# ML estimates for known or invented materials (not calculations)

Crystal	Space group	Theory	Plasma energy ħω_p [eV]
orthorhombic TiGa₃Si₂	No. 25	ML-r2SCAN	4.85